Estimated by a model fitted to DFT

| Crystal | Symmetry | System | Functional | Remark | Result |
|---|---|---|---|---|---|
| hexagonal La2O3 | P-3m1 | Hf on La's site next to Mg on La's site | ML-HSE | shallow levels aren't counted | (0/2−) defect level above the top of the valence band 4.96 eV |
| HfO2 | Pca21 | Lu on Hf's site next to interstitial Mn | ML-estimated HSE | shallow levels aren't counted | (2−/3−) defect level above the top of the valence band 5.71 eV |
| rutile GeO2 | - | Li–Al defect pair (Li(Ge)–Al(Ge)) | ML-estimated HSE | shallow levels aren't counted | (3−/4−) defect level above the top of the valence band 2.42 eV |
| cubic Sc2O3 | - | Zr–Cd defect pair (Zr(Sc)–Cd(Sc)) | surrogate HSE | shallow levels aren't counted | (0/2−) defect level above the top of the valence band 5.42 eV |
| CuAu-I ordered InGaAs2 | P-4m2 | Hf on Ga's site next to a vacancy of In, an ordered alloy | estimated HSE | shallow levels aren't counted | (−/2−) defect level above the top of the valence band 0.56 eV |
| anatase (TiO2) | - | C–Sn defect pair (C(i)–Sn(Ti)) | ML-estimated HSE | shallow levels aren't counted | (+/0) defect level above the top of the valence band 3.47 eV |
| α-Al2O3 | R-3c, #167 | N–Ag defect pair (N(O)–Ag(Al)) | surrogate HSE | shallow levels aren't counted | (4+/3+) defect level above the top of the valence band 0.25 eV |
| tetragonal rutile SnO2 | - | Fe–N defect pair (Fe(i)–N(O)) | ML-HSE | shallow levels aren't counted | (5+/3+) defect level above the top of the valence band 0.02 eV |
| HfZrO4 | Pc | Ag on Hf's site next to Al on Zr's site, an ordered alloy | ML-HSE | shallow levels aren't counted | (2−/4−) defect level above the top of the valence band 2.05 eV |
| monoclinic ZrO2 | P2_1/c, #14 | Zr–H defect pair (Zr(i)–H(i)) | ML-HSE | shallow levels aren't counted | (3+/+) defect level above the top of the valence band 3.57 eV |
| beta-Ga2O3 | - | vanadium interstitial paired with a Cd substitutional on Ga | ML-predicted HSE | shallow levels aren't counted | (2+/+) defect level above the top of the valence band 2.39 eV |
| InGaZnO4 | P2/m | Nb on Zn's site next to Re on Ga's site, an ordered alloy | ML-HSE | shallow levels aren't counted | (6+/5+) defect level above the top of the valence band 1.23 eV |
| 4H-SiC | P63mc | C on Si's site next to interstitial Ni | estimated HSE | shallow levels aren't counted | (0/−) defect level above the top of the valence band 2.75 eV |
| cubic BAs | - | O–Cd defect pair (O(i)–Cd(B)) | ML-HSE | shallow levels aren't counted | (0/−) defect level above the top of the valence band 0.63 eV |
| AlN | - | Sb–Ge defect pair (Sb(Al)–Ge(Al)) | ML-HSE | shallow levels aren't counted | (+/−) defect level above the top of the valence band 4.42 eV |
| tetragonal SrTiO3 | I4/mcm | Be on Sr's site next to Na on Sr's site | estimated HSE | shallow levels aren't counted | (0/−) defect level above the top of the valence band 0.52 eV |
| β-Si3N4 | P63/m | Ba on Si's site next to Hf on Si's site | ML-HSE | shallow levels aren't counted | (−/2−) defect level above the top of the valence band 2.43 eV |
| InP | - | N–Fe defect pair (N(i)–Fe(In)) | ML-HSE | shallow levels aren't counted | (0/−) defect level above the top of the valence band 1.01 eV |
| 2H-WSe2 | - | Na–Mn defect pair (Na(i)–Mn(i)) | surrogate HSE | shallow levels aren't counted | (3+/2+) defect level above the top of the valence band 0.42 eV |
| Si | - | Na–Mn defect pair (Na(i)–Mn(i)) | ML-estimated HSE | shallow levels aren't counted | (2+/+) defect level above the top of the valence band 0.65 eV |
| GaN | - | Fe–Cr defect pair (Fe(i)–Cr(i)) | ML-predicted HSE | shallow levels aren't counted | (+/0) defect level above the top of the valence band 2.8 eV |
| MgO | - | O–Al defect pair (O(i)–Al(Mg)) | ML-estimated HSE | shallow levels aren't counted | (2+/+) defect level above the top of the valence band 0.21 eV |
| orthorhombic Si2N2O | Cmc2_1, #36 | Re–F defect pair (Re(Si)–F(N)) | ML-predicted HSE | shallow levels aren't counted | (2+/+) defect level above the top of the valence band 2.06 eV |
| cubic BN | F-43m, #216 | vacancy–Ti defect pair (V(N)–Ti(B)) | ML-HSE | shallow levels aren't counted | (2+/+) defect level above the top of the valence band 1.93 eV |